These calculated values have been blurred a little, so none is exact

ZrO2 (P21/c), Sn migration by the interstitial mechanism, monoclinic, charge 0 by approximate HSE06 => migration energy along [1 0 1] 1.86 eV
wurtzite gallium nitride, substitutional Sc impurity at the Ga site neighboring a substitutional Sn impurity at the Ga site by approximate HSE06 => binding energy for neutral defects (positive if bound) -0.01 eV
o-hafnia (Pca2_1, no. 29), substitutional Al impurity at the Hf site neighboring a substitutional Ti impurity at the Hf site by approximate HSE06 (remark: the host may rearrange around Al_Hf–Ti_Hf(+1)) => binding energy for Al_Hf^× + Ti_Hf^• -> (Al_Hf-Ti_Hf)^• (positive if bound) 0.5 eV
hafnium silicate (HfSiO4) (I4_1/amd, no. 141), substitutional F impurity at the O site neighboring a substitutional N impurity at the O site by approximate HSE06 => (+1/0) donor level above the valence band 2.19 eV
4H-silicon carbide, substitutional O impurity at the C site neighboring a Si-site vacancy by approximate HSE06 (remark: v_Si can rearrange into a lower defect) => binding energy for O_C^× + V_Si′ -> (O_C-V_Si)′ (positive if bound) 5.04 eV
scandia (Sc2O3) (Ia-3, no. 206), Zn diffusing interstitially, bixbyite, q = 0 by approximate HSE06 => migration barrier for 3D diffusion 1.47 eV
Cu2O (Pn-3m), Li migration by the interstitial mechanism, cuprite, charge +1 by approximate r2SCAN => migration barrier for 3D diffusion 0.19 eV
rutile SnO2 (P42/mnm), Al on Sn's site next to Zn on Sn's site by approximate HSE06 (remark: the host may rearrange around Al_Sn–Zn_Sn(-1)) => (−1/−2) double acceptor level above the valence band 2.04 eV
c-silicon, substitutional B dopant neighboring the Si self-interstitial by approximate HSE06 => (+1/−1) transition level above the valence band 0.87 eV
α-aluminum oxide (R-3c, no. 167), substitutional La impurity at the Al site neighboring an Al-site vacancy by approximate HSE06 (remark: La_Al–v_Al(-3) may not be converged; La_Al–v_Al can rearrange into a lower defect; v_Al can rearrange into a lower defect) => binding energy for La_Al^× + V_Al′′′ -> (La_Al-V_Al)′′′ (positive if bound) 0.76 eV
lanthana (La2O3) (P-3m1, no. 164), Ca diffusing interstitially, hexagonal, q = +2 by approximate r2SCAN => migration barrier within the (0 0 1) plane 1.12 eV
magnesium oxide (MgO) (Fm-3m, no. 225), substitutional N impurity at the O site neighboring a substitutional N impurity at the O site by approximate HSE06 => binding energy for N_O′ + N_O^× -> (N_O-N_O)′ (positive if bound) 0.47 eV